Neural-network predictions

We ran ML-r²SCAN+rVV10 on Ca2LiRb7F12 [P-1, triclinic] and found that its effective mass of holes is 18.9 m0.
When Cr2NiBeO5 [Pbam, orthorhombic] is calculated with ML-r²SCAN, the effective mass of holes is 6.2 m0.
When TaZrInN4 [P4_122, tetragonal] is calculated with ML-r²SCAN, the effective mass of holes is 0.86 m0.
We ran ML-r²SCAN on GaY2LaO6 [P1, triclinic] and found that its effective mass of holes is 4.0 m0.
When Rb3TiF7 [P4/mbm] is calculated with ML-r²SCAN, the effective mass of holes is 5.2 m0.
We ran ML-r²SCAN+rVV10 on C6Na5NO5S [P-1, triclinic] and found that its effective mass of holes is 10.9 m0.
We ran ML-r²SCAN on CrTlKO4 [Cmcm, orthorhombic] and found that its effective mass of holes is 1.73 m0.
When Ba2KCsH6 [Pmm2, orthorhombic] is calculated with ML-r²SCAN, the effective mass of holes is 1.03 m0.